(HfO₂)₀.₄₉(SrO)₀.₃(ZnO)₀.₂₁ glass by ML-r2SCAN meta-GGA (remark: a learned potential made the glass) => static dielectric constant ε_0 15.8
monoclinic NH₄CrO(PO₄)·H₂O [P2₁] by ML-r2SCAN+U+rVV10 => effective mass of electrons 15.9 mₑ
hexagonal RaSr₃Mn₄O₁₂ [P6̄m2] by ML-r2SCAN+U => m_h* 2.93 mₑ
In₀.₂₅Al₀.₁₂₅Ga₀.₆₂₅As/InAlAs (In fraction 0.125) heterojunction, (001) orientation, at the in-plane lattice constant of GaAs by ML-HSE06 with spin–orbit coupling (remark: this method failed a lab check) => conduction band offset of In₀.₁₂₅Al₀.₈₇₅As with respect to In₀.₂₅Al₀.₁₂₅Ga₀.₆₂₅As 0.25 eV
(SiO₂)₀.₈₁₆(Sc₂O₃)₀.₁₁₇(TiO₂)₀.₀₆₇ glass by ML-r2SCAN meta-GGA (remark: a learned potential made the glass) => per-atom formation energy -3.07 eV atom⁻¹
P-31m InSiTe3(0001) on Pm-3m BaSnO3(100) by ML-r2SCAN+rVV10 (remark: this method failed a lab check) => work per unit area to separate the interface into two free surfaces 0.42 J/m²
rhombohedral ordered CdInTe₀.₄S₀.₆As [R3m] by ML-r2SCAN meta-GGA => isotopically pure average lattice thermal conductivity at 300 K (r2SCAN, BTE) 5.8 W m-1 K-1
ZrNi2Ga on InAlP2(110) by ML-r2SCAN with HSE06 band edges (remark: this method failed a lab check) => Schottky barrier height for electrons 0.94 eV
W with Al in solid solution (650 K) by ML-r2SCAN meta-GGA => segregation free energy at grain boundaries (ΔF_seg) -0.55 eV
Pt₃Sn(111)/1L TiS₃ by ML-r2SCAN+rVV10 with HSE06 band edges (remark: this method failed a lab check) => Schottky barrier height for electrons 0.21 eV
In0.5Ga0.5As0.9375Sb0.0625/In0.3125Al0.6875As on InP(001) by ML-HSE06 with spin–orbit coupling (remark: this method failed a lab check) => conduction band offset of In₀.₃₁₂₅Al₀.₆₈₇₅As with respect to In₀.₅Ga₀.₅As₀.₉₃₇₅Sb₀.₀₆₂₅ 0.79 eV
Sn(100) in contact with Y₂SiO₅(1̄11) by ML-r2SCAN+rVV10 with HSE06 band edges => Schottky barrier height for electrons 2.92 eV
(110)-oriented cubic AgPb₂IO₆ surface [Pa3̄] by ML-r2SCAN+U => valence band maximum below the vacuum level 5.75 eV
(100)-oriented orthorhombic PrSiRuO₅ surface [Pnma], from the bulk band edges by ML-r2SCAN meta-GGA (remark: 4f levels left out) => valence band maximum below the vacuum level 4.86 eV
monoclinic CaBi₂RuO₆ [C2] by ML-r2SCAN meta-GGA => m_h* 5.6 mₑ
V2MnO6 [P42/mnm] by ML-r2SCAN meta-GGA (remark: without LO-TO splitting) => highest-frequency Γ mode without LO–TO splitting 774 1/cm
BiNO4 [P21/m], interstitial O, in the growth that favours it most by ML-r2SCAN with HSE06 band edges (remark: further charges may be stable) => midgap formation energy 2.04 eV
monoclinic TbCe₂CrTe₅O₁₇ [Cm] by ML-r2SCAN+U, with HSE06's ε∞ => static ε_r 16.0
(102)-oriented tetragonal Y₂Sb₄AlTi₃ surface [P4̄m2] by ML-RPBE => E_ad of H using RPBE -0.64 eV
BaHf₀.₂₅Ti₀.₇₅O₃/BiGaO₃ heterojunction, (001) orientation, at the in-plane lattice constant of SrZrO₃ by an ML model of a dielectric-dependent hybrid with spin–orbit coupling (remark: this method failed a lab check) => conduction band offset of BiGaO₃ with respect to BaHf₀.₂₅Ti₀.₇₅O₃ 0.28 eV
LaGaTeO6 [P312] by ML-HSE06 with spin-orbit coupling => estimated band gap E_g 5.21 eV
hexagonal ZrSrCAs [P6₃mc] by ML-r2SCAN meta-GGA => ΔH_f -0.78 eV atom⁻¹
P3₁21 Te(101̄0) on a Fd3̄m Si(110) substrate by ML-r2SCAN+rVV10 (remark: this method failed a lab check) => work per unit area to separate the interface into two free surfaces 1.39 J/m²
monoclinic FePO₄ [P2₁/c] by ML-r2SCAN+U and HSE06 => static ε_r 7.6